Estimates for ideal, clean interfaces

{"formula": "F-43m GaSb(100) on Pnma BaH2(001)", "xc": "ML-predicted r²SCAN+rVV10", "work of separation per unit area [J m-2]": 0.89}
{"formula": "Pnma LaYO₃ (100) covered by Fm-3m Au (110)", "xc": "ML-predicted r²SCAN+rVV10", "remark": "this method failed a lab check: work of separation", "work of separation per unit area [J m-2]": 1.13}
{"formula": "Fm-3m CdF₂ (110) covered by R-3m RbLaSe₂ (10-14)", "xc": "ML-predicted r²SCAN+rVV10", "work of separation per unit area [J m-2]": 0.84}
{"formula": "R-3m Sr₂NBr (10-14) covered by Im-3m W (110)", "xc": "ML-predicted r²SCAN+rVV10", "remark": "this method failed a lab check: work of separation", "work of separation per unit area [J m-2]": 1.38}
{"formula": "P6₃/mcm Hf₅Al₃N (0001) covered by Fm-3m Co₂FeAl (111)", "xc": "ML-predicted r²SCAN+rVV10", "work of separation per unit area [J m-2]": 4.6}
{"formula": "Fm-3m K₂Te (111) covered by P-3m1 La₂O₃ (0001)", "xc": "ML-predicted r²SCAN+rVV10", "work of separation per unit area [J m-2]": 0.29}
{"formula": "C2/c Cu₆Sn₅ (001) covered by Pm-3m HoMg (100)", "xc": "ML-predicted r²SCAN+rVV10", "work of separation per unit area [J m-2]": 2.81}
{"formula": "Pm-3m VRh₃ (110) covered by Im-3m Fe (110)", "xc": "ML-predicted r²SCAN+rVV10", "work of separation per unit area [J m-2]": 4.78}
{"formula": "P6₃/mcm Hf₅Ge₃ (10-10) covered by Im-3m Nb (110)", "xc": "ML-predicted r²SCAN+rVV10", "work of separation per unit area [J m-2]": 4.43}
{"formula": "Fm-3m Ni (100) covered by Fd-3m LaNi₂ (111)", "xc": "ML-predicted r²SCAN+rVV10", "work of separation per unit area [J m-2]": 3.3}
{"formula": "Si-ended Ti₃SiC₂ (0001)/Rh (001) interface", "xc": "ML-predicted r²SCAN+rVV10", "remark": "this method has passed no lab check, and failed one on pairs that react", "interface separation energy [J m-2]": 6.09}
{"formula": "P-3m1 Pr₂O₃ (0001) covered by Im-3m Li (111)", "xc": "ML-predicted r²SCAN+rVV10", "remark": "this method failed a lab check: work of separation", "work of separation per unit area [J m-2]": 1.04}
{"formula": "Pm-3m TiRu (110) covered by Pm-3m SrMg (111)", "xc": "ML-predicted r²SCAN+rVV10", "work of separation per unit area [J m-2]": 2.34}
{"formula": "R-3c CaCO₃ (10-14) covered by I4/mcm Cr₅B₃ (101)", "xc": "ML-predicted r²SCAN+rVV10", "remark": "this method failed a lab check: work of separation", "work of separation per unit area [J m-2]": 1.23}
{"formula": "R-3m Ti5Al2C3(0001) on I4/mmm Bi2O2Te(112)", "xc": "ML-predicted r²SCAN+rVV10", "remark": "this method failed a lab check: work of separation", "work of separation per unit area [J m-2]": 4.38}
{"formula": "P4₂/mnm GeO₂ (110) covered by P-4m2 InGaSb₂ (100) [zincblende (110)]", "xc": "ML-predicted r²SCAN+rVV10", "work of separation per unit area [J m-2]": 0.85}
{"formula": "Im-3m Li(100) on Fm-3m BaTe(100)", "xc": "ML-predicted r²SCAN+rVV10", "remark": "this method failed a lab check: work of separation", "work of separation per unit area [J m-2]": 0.53}
{"formula": "P-62m Pt₂Ge (10-11) covered by Im-3m Ta (110)", "xc": "ML-predicted r²SCAN+rVV10", "work of separation per unit area [J m-2]": 4.74}
{"formula": "Pmc2₁ AlGaN₂ (110) [wurtzite (10-10)] covered by Pm-3m TmMg (100)", "xc": "ML-predicted r²SCAN+rVV10", "remark": "this method failed a lab check: work of separation", "work of separation per unit area [J m-2]": 2.97}
{"formula": "Pm-3m HoTl (100) covered by P6₃/mmc Os (10-11)", "xc": "ML-predicted r²SCAN+rVV10", "work of separation per unit area [J m-2]": 4.22}
{"formula": "P63/mmc K3Bi(0001) on C2/m MnPS3(001)", "xc": "ML-predicted r²SCAN+rVV10", "work of separation per unit area [J m-2]": 0.49}
{"formula": "P-3m1 Ba5Ta4O15(0001) on P-3m1 HfS2(0001)", "xc": "ML-predicted r²SCAN+rVV10", "work of separation per unit area [J m-2]": 0.38}
{"formula": "P4/nmm PbBrF (001) covered by Fd-3m C (111)", "xc": "ML-predicted r²SCAN+rVV10", "work of separation per unit area [J m-2]": 0.2}
{"formula": "Fm-3m Li₂O (111) covered by C2/c LiTa₃O₈ (110)", "xc": "ML-predicted r²SCAN+rVV10", "work of separation per unit area [J m-2]": 0.37}